| crystal | symmetry | system | theory | remark | result |
|---|---|---|---|---|---|
| RbSbB₂O₆ | #9 | (111)-oriented surface | ML-DFT-r2SCAN | - | surface energy per unit area 0.8 J/m2 |
| ordered Mg₀.₅Zn₀.₅Se | #33 | Al at the Zn position | ML-DFT-HSE06 | further charges may be stable | (+1/0) charge transition level above the VBM 3.1 eV |
| Cs₂Tl₈Al₁₀WGe₉O₄₀ | #81 | - | ML-DFT-HSE06 | - | static k value 11 |
| melt-quenched amorphous Ga₀.₄₄Te₀.₃₂Se₀.₂₄ | - | - | ML-r2SCAN+rVV10 | a learned potential made the glass | E 36 GPa |
| Rb5KO3 | P2/m | neutral O vacancy, O-rich | ML-DFT-HSE06 | - | E_f 3.4 eV |
| LiNbN2 | C2/c | temperature: 300 | ML-DFT-r2SCAN | - | isotopically pure average lattice thermal conductivity at room temperature (r2SCAN, BTE) 5 W m⁻¹ K⁻¹ |
| C15H13FN2S | P-1 | - | ML-r2SCAN+rVV10 | - | formation energy -0.1 eV per atom |
| AgNdHgS₃ (silver neodymium mercury sulfide) | #63 | - | ML-r2SCAN+rVV10 | - | average electron effective mass 0.3 m0 |
| melt-quenched amorphous W₀.₈₂Mg₀.₁₃Ti₀.₀₅O₂.₆₉ | - | - | ML-r2SCAN with HSE06's shift | a learned potential made the glass; this method failed a lab check | predicted E_Tauc 4.1 eV |
| BeSe6O12 | R3 | temperature: 300 | ML-DFT-r2SCAN | - | isotopically pure average lattice thermal conductivity at room temperature (r2SCAN, BTE) 1.0 W m⁻¹ K⁻¹ |
| ordered BaSr₀.₅Ca₀.₅Ga₂Se₅ | #15 | - | ML-DFT-r2SCAN | - | predicted bandgap 2.2 eV |
| SrZr0.25Sn0.75O3/K0.5Ag0.5NbO3 on PbHfO3(001) | - | - | an ML model of a dielectric-dependent hybrid+SOC | this method failed a lab check | VBO (first layer relative to the second layer) -0.9 eV |
| Li3Mg6Ag4As6P15 | P-1 | at 300 K | ML-r2SCAN+rVV10 | - | isotopically pure κ_ph 1.0 W m⁻¹ K⁻¹ |
| melt-quenched amorphous Ge₀.₃₄Te₀.₄₁Se₀.₂₅ | - | - | ML-r2SCAN+rVV10 | a learned potential made the glass | E 20 GPa |
| crystalline Ti₃BaC₄/amorphous HfO₂ | - | - | ML-DFT-r2SCAN | a learned potential made the glass | unrelaxed work of separation 2.7 J/m2 |
| Tl₃BO₃ | #176 | H interstitial, in the growth environment that most promotes this defect | ML-r2SCAN with HSE06 band edges | further charges may be stable | midgap formation energy 0.8 eV |